ML estimates for real and hypothetical materials:

SrSc$_{2}$SiO$_{6}$ [C2/c] | ML-DFT (r2SCAN) | ε(0): 12
PtGa$_{2}$SiS$_{6}$ [P$\bar{4}$] | ML-r2SCAN and r2SCAN+rVV10 | ε(0): 9
Ba4CaO5 [I4/m] | ML-DFT (r2SCAN) | ε(0): 53
KAcIn2HgTe6 [P1] | ML-r2SCAN+rVV10 and HSE06 | ε(0): 13
BaCrF$_{5}$ [P4/n] | ML-r2SCAN+U and HSE06 | ε(0): 8
InAuSe3 [C2/c] | ML-r2SCAN and r2SCAN+rVV10 | ε(0): 16
CaCdMnF6 [P42nm] | ML-r2SCAN+U and HSE06 | ε(0): 7
Ca4DyY2BO10 [Cm] | ML-r2SCAN, with HSE06's ε∞ | ε(0): 14